formula & theory & remark & result \\
\hline
RbLuS$_{2}$(10$\bar{1}$1) (R$\bar{3}$m)/PbS(111) (Fm$\bar{3}$m) interface & ML-r2SCAN+rVV10 with HSE06 band edges & - & band offset VBM(RbLuS$_{2}$) − VBM(PbS) -1.77 eV \\
Sr$_{2}$Si(001) (Pnma)/K$_{2}$HgO$_{2}$(110) (I4/mmm) interface & ML-r2SCAN+rVV10 with HSE06 band edges & - & band offset VBM(Sr$_{2}$Si) − VBM(K$_{2}$HgO$_{2}$) 2.86 eV \\
BN(0001) (P6$_{3}$/mmc)/BaTe(100) (Fm$\bar{3}$m) interface, fit 2 & ML-r2SCAN+rVV10 with HSE06 band edges & - & band offset VBM(BN) − VBM(BaTe) -2.38 eV \\
SrSiO$_{3}$(10$\bar{1}$) (C2/c)/LiNbO$_{2}$(0001) (P6$_{3}$/mmc) interface & ML-r2SCAN+rVV10 with HSE06 band edges & - & band offset VBM(SrSiO$_{3}$) − VBM(LiNbO$_{2}$) -5.05 eV \\
Te(10$\bar{1}$0) (P3$_{1}$21)/NaI(110) (Fm$\bar{3}$m) interface & ML-r2SCAN+rVV10 with HSE06 band edges & - & band offset VBM(Te) − VBM(NaI) 1.59 eV \\
P4/nmm BaZrN2(001) on R-3m RbSmSe2(10-14), fit 4 & ML-r2SCAN+rVV10 with HSE06 band edges & 4f levels left out & band offset VBM(BaZrN$_{2}$) − VBM(RbSmSe$_{2}$) 0.39 eV \\
P3221 SiO2(01-11) on Fm-3m RbCl(110) & ML-r2SCAN+rVV10 with HSE06 band edges & - & band offset VBM(SiO$_{2}$) − VBM(RbCl) -1.61 eV \\
Fm-3m KI(100) on P-4m2 InGaP2(100) [zincblende (110)] & ML-r2SCAN+rVV10 with HSE06 band edges & - & band offset VBM(KI) − VBM(InGaP$_{2}$) -1.42 eV \\
La$_{2}$Pd$_{2}$O$_{5}$(100) (P4$_{2}$/m)/LiNbO$_{2}$(0001) (P6$_{3}$/mmc) interface & ML-r2SCAN+rVV10 with HSE06 band edges & - & band offset VBM(La$_{2}$Pd$_{2}$O$_{5}$) − VBM(LiNbO$_{2}$) -2.16 eV \\
Pm-3m BaSnO3(110) on P63mc ZnO(10-10) & ML-r2SCAN+rVV10 with HSE06 band edges & - & band offset VBM(BaSnO$_{3}$) − VBM(ZnO) -0.75 eV \\
Ca$_{3}$BiN(110) (Pm$\bar{3}$m)/BaCu$_{2}$O$_{2}$(001) (I4$_{1}$/amd) interface & ML-r2SCAN+rVV10 with HSE06 band edges & - & band offset VBM(Ca$_{3}$BiN) − VBM(BaCu$_{2}$O$_{2}$) 2.30 eV \\
Fm-3m Rb2Se(111) on C2/m Sc2Si2O7(010) & ML-r2SCAN+rVV10 with HSE06 band edges & - & band offset VBM(Rb$_{2}$Se) − VBM(Sc$_{2}$Si$_{2}$O$_{7}$) 2.28 eV \\